Estimates from a network trained on simulations (not calculations)

* monolayer phosphorene on TiN(100): ML-r²SCAN+rVV10 with HSE06 band edges (remark: this method failed a lab check) electron injection barrier 0.11 eV
* monolayer GaS on Co(0001): ML-r²SCAN+rVV10 with HSE06 band edges (remark: this method failed a lab check) electron injection barrier 0.64 eV